Output of a DFT surrogate for known or invented materials:

Crystal & Space group & Theory & Vacuum work function [eV] \\
\hline
intermetallic Rb$_5$AuY$_4$(105) & P4/mmm, tetragonal & ML-r2SCAN & 2.3 \\